Estimates for ideal, clean interfaces

tetragonal Na₄OI₂(001) covered by cubic AuZn(110) was studied in ML-predicted r2SCAN+rVV10 (remark: this method failed a lab check: work of separation), where its work of separation equals 0.41 J m-2.

Within ML-predicted r2SCAN+rVV10, P63mc ZnO(10-10) on Cmc21 Rb2Se3(110) is found to have a work of separation of 0.49 J m-2.

Ru(0001) on top of ruthenium diboride-structured OsB₂(210) was studied in ML-predicted r2SCAN+rVV10 (remark: this method has passed no lab check, and failed one on pairs that react), where its work of separation equals 4.26 J m-2.

cubic MgSc₂S₄(100) covered by orthorhombic Bi₂TeO₆(010) was studied in ML-predicted r2SCAN+rVV10, where its work of separation equals 1.62 J m-2.

Im-3m W(111) on Fm-3m PaN(111) was studied in ML-predicted r2SCAN+rVV10, where its work of separation equals 4.28 J m-2.

P63/mmc Tm(10-11) on Pbcn Mo2C(101) was studied in ML-predicted r2SCAN+rVV10, where its work of separation equals 4 J m-2.

Within ML-predicted r2SCAN+rVV10, I-43m Li3NbO4(100) on Fm-3m NiO(100) is found to have a work of separation of 2.25 J m-2.

P63/mmc Ta3AlC2(0001) on Pm-3m Ti3InN(111) was studied in ML-predicted r2SCAN+rVV10, where its work of separation equals 5.42 J m-2.

cubic YSe(100) covered by cubic CuAu₃(110) was studied in ML-predicted r2SCAN+rVV10, where its work of separation equals 2.06 J m-2.

Within ML-predicted r2SCAN+rVV10, I41md NbAs(103) on Pnma Ni2Si(100) is found to have a work of separation of 2.73 J m-2.

P6/mmm NbAu2(10-10) on P63/mmc Os(0001) was studied in ML-predicted r2SCAN+rVV10, where its work of separation equals 5.36 J m-2.

Within ML-predicted r2SCAN+rVV10, Pm-3m YPt3(100) on Fd-3m LaRu2(100) is found to have a work of separation of 3.98 J m-2.

Within ML-predicted r2SCAN+rVV10, orthorhombic PdGe(011) covered by rhombohedral Pt₃Te₄(0001) is found to have a work of separation of 0.94 J m-2.

cubic HgF₂(111) covered by orthorhombic Pb₃O₄(100) was studied in ML-predicted r2SCAN+rVV10, where its work of separation equals 0.81 J m-2.

Within ML-predicted r2SCAN+rVV10, tetragonal TiGa₃(101) covered by orthorhombic CrB₄(001) is found to have a work of separation of 3.64 J m-2.

tetragonal MgF₂(110) covered by hexagonal Nb₂GaC(101̄0) was studied in ML-predicted r2SCAN+rVV10 (remark: this method failed a lab check: work of separation), where its work of separation equals 0.82 J m-2.